Machine-learning estimates, not calculations

| Compound | Theory | Remark | W_sep [J/m^2] |
|---|---|---|---|
| hexagonal NbAu₂ (10-11)/bcc W (110) | ML-r²SCAN+rVV10 | - | 4.8 |
| CaCu5-type ThIr₅ (0001)/hexagonal Hf (0001) | ML-r²SCAN+rVV10 | - | 7 |
| tetragonal Ba₂OTe (001)/cubic Rb₂PtCl₆ (100) | ML-r²SCAN+rVV10 | - | 0.3 |
| bcc Cr (111)/cubic ZrRu (110) | ML-r²SCAN+rVV10 | - | 3.6 |
| MoB₂ (01−12)/Rh (111) interface | ML-r²SCAN+rVV10 | this method has passed no lab check, and failed one on pairs that react | 4.3 |
| MoSi2-type TaNi₂ (001)/tetragonal BiOCl (001) | ML-r²SCAN+rVV10 | this method failed a lab check: work of separation | 0.7 |
| LiNbO₃ (11−20)/Ca (111) interface | ML-r²SCAN+rVV10 | this method failed a lab check: a work of adhesion's change between two substrates | 1.9 |
| Pmmn Cu3Sn(021) on I-42d AgAlSe2(110) | ML-r²SCAN+rVV10 | this method failed a lab check: work of separation | 1 |